formula, symmetry, theory, result
K₃Ge₃As, No. 160, ML-HSE, volume 31.7 Å³ per atom
AgV(PO₄)₂, No. 11, ML-HSE, birefringence 0.290